Estimated by a model fitted to DFT

According to surrogate r2SCAN+rVV10, a MgB₇ (011)/CuRhO₂ (101̄4) junction has an interface separation energy of 3.6 J/m^2.
At the surrogate r2SCAN+rVV10 level, a TbHg (111)/PdSb₂ (111) junction shows an interface separation energy of 2.8 J/m^2.
At the surrogate r2SCAN+rVV10 level, a Pt₃Ge (112)/KZnF₃ (110) junction (remark: this method failed a lab check: work of separation) shows an interface separation energy of 0.6 J/m^2.
According to surrogate r2SCAN+rVV10, a Pt₂Ge₃ (100)/YB₂ (101̄1) junction has an interface separation energy of 2.8 J/m^2.
At the surrogate r2SCAN+rVV10 level, P63/mmc Mg(0001) on I4/mcm CoSn2(100) shows an interface separation energy of 1.5 J/m^2.
According to surrogate r2SCAN+rVV10, a MoN (112̄0)/ScF₃ (110) junction (remark: this method failed a lab check: work of separation) has an interface separation energy of 1.2 J/m^2.
According to surrogate r2SCAN+rVV10, a RuO₂ (110)/TbHg (110) junction has an interface separation energy of 4.1 J/m^2.
According to surrogate r2SCAN+rVV10, Fm-3m LaSe(100) on Im-3m Fe(110) has an interface separation energy of 1.7 J/m^2.
At the surrogate r2SCAN+rVV10 level, a BaAg₅ (112̄1)/Fe₃Al₂Si₄ (010) junction shows an interface separation energy of 2.1 J/m^2.
At the surrogate r2SCAN+rVV10 level, an YMg (111)/CaCd₂Sb₂ (0001) junction (remark: this method failed a lab check: work of separation) shows an interface separation energy of 2.2 J/m^2.
At the surrogate r2SCAN+rVV10 level, Fd-3m YNi2(110) on Pm-3m LuMg(110) shows an interface separation energy of 3.2 J/m^2.
At the surrogate r2SCAN+rVV10 level, a hexagonal BN (0001)/Sc₂S₃ (001) junction shows an interface separation energy of 0.3 J/m^2.